ML estimates for possibly hypothetical materials (not first-principles results).

La₅Zn₄AgAu₂ intermetallic (No. 188) by ML-r²SCAN => predicted bandgap energy 0.0 eV